crystal & theory & remark & density [g/cm³] \\
\hline
amorphous (HfO₂)₀.₇₁₅(P₂O₅)₀.₁₃₃(B₂O₃)₀.₀₇₉(GeO₂)₀.₀₇₃ & ML-r2SCAN+rVV10 & a learned potential made the glass & 6.4 \\
amorphous Ge₄₆Te₂₀Se₃₄ (at.%) & ML-r2SCAN+rVV10 & a learned potential made the glass & 5.0 \\
amorphous (La₂O₃)₀.₃₃₃(HfO₂)₀.₅₆(ZrO₂)₀.₁₀₇ & ML-r2SCAN+rVV10 & a learned potential made the glass & 7.4 \\
amorphous Zr48Hf35Mg17 oxide & ML-r2SCAN+rVV10 & a learned potential made the glass & 6.7 \\
amorphous (Sc₂O₃)₀.₃₆₇(WO₃)₀.₅₆₁(In₂O₃)₀.₀₇₂ & ML-r2SCAN+rVV10 & a learned potential made the glass & 5.4 \\
amorphous Ge29Te48S23 & ML-r2SCAN+rVV10 & a learned potential made the glass & 4.7 \\
amorphous In₄₁Te₃₃S₂₆ (at.%) & ML-r2SCAN+rVV10 & a learned potential made the glass & 5.3 \\
amorphous Co₇₄Nb₁₅B₁₁ (at.%) & ML-r²SCAN & a learned potential made the glass & 8.7 \\
amorphous Ge₅₂S₄₈ (at.%) & ML-r2SCAN+rVV10 & a learned potential made the glass & 3.7 \\
amorphous (Ta₂O₅)₀.₅₇₅(PbO)₀.₄₂₅ & ML-r2SCAN+rVV10 & a learned potential made the glass & 7.9 \\
amorphous Ti₀.₆₈Si₀.₃₂O₁.₃₈N₀.₄₁ & ML-r2SCAN+rVV10 & a learned potential made the glass & 3.5 \\
amorphous Fe77Ti13Si10 oxide & ML-r2SCAN+rVV10 & a learned potential made the glass & 4.6 \\